Within ML-r²SCAN, the (011) surface of AgAl5S8 (Pmma) is found to have an IP of 6.08 eV.
A (001) slab of Hf5 N16 Ti7 (Amm2) was studied in ML-r²SCAN, where its IP equals 5.61 eV.
A (01-13) slab of Al1 Ba1 O12 Ti1 V3 (P-3m1) was studied in ML-r²SCAN, where its IP equals 7.63 eV.
Within ML-r²SCAN, a (100) slab of N3 Sc2 Tl1 (Cmc2_1) is found to have an IP of 4.62 eV.